- (100) AcGa2N3 surface (Cmc2_1), from the bulk band edges: ML-r2SCAN valence band maximum below the vacuum level 3.77 eV
- Mg4Sb2Te (I-42d): ML-r2SCAN r2SCAN-BTE orientationally averaged lattice thermal conductivity at 300 K in the isotopically pure limit 2.11 W/(m K)
- Ba2CaYSe4 (C2/m): ML-r2SCAN+rVV10 estimated energy band gap 0.00 eV
- KMgPO4 (P2_12_12_1): ML-r2SCAN effective mass of holes 8.9 m₀
- ZrV2F8 (C2/m): ML-r2SCAN+U and HSE06 static dielectric constant ε0 5.66
- CaYCuTe2Se (Cmcm): ML-r2SCAN+rVV10 me* 0.53 m₀
- Mg4Zn6Ge5 (P-62m): ML-r2SCAN Drude plasma frequency 2.70 eV
- crystalline VC gate on Al2O3, interfacial oxygen 2 nm⁻²: ML-r2SCAN (remark: a learned potential made the glass; this method failed a lab check) EWF 5.15 eV
- a-S51As38Ag11: ML-r2SCAN+rVV10 (remark: a learned potential made the glass) per-atom formation energy -0.05 eV per atom
- BaCaSiWO8 (P1): ML-HSE06 estimated energy band gap 4.58 eV
- ScCo on AlGaAs2(001): ML-r2SCAN areal energy density of the interface 0.05 J m-2
- Ga (Fm-3m), dilute Ni impurity: ML-r2SCAN solution energy relative to the elemental solute -0.33 eV
- Ba2Ca(OH)6 (P2_1/c): ML-r2SCAN+U effective mass of holes 6.4 m₀
- Ga4TiO8 (C2/m): ML-HSE06 high-frequency dielectric constant 3.86
- a-Te50Ga37Sb13: an ML model of a learned potential mass density 5.29 g/cm3
- K2IClO5 (Pmn2_1): ML-r2SCAN estimated energy band gap 3.57 eV